Machine-learning estimates, not calculations

With ML-estimated r2SCAN+rVV10, we obtain for P63/mmc ZrNi3(10-11) on Pm-3m VRh3(100) an interfacial work of separation of 5.41 J m⁻². Calculations on a tetragonal Ba$_{2}$Nb$_{5}$O$_{9}$(001)/cubic strontium fluoride (111) stack with ML-estimated r2SCAN+rVV10 (remark: this method failed a lab check: work of separation) yield an interfacial work of separation of 0.7 J m⁻².